Within ML-DFT-r2SCAN, Ni$_{2}$Ge/GaN(000-1) is found to have an interface energy of 1.76 J/m².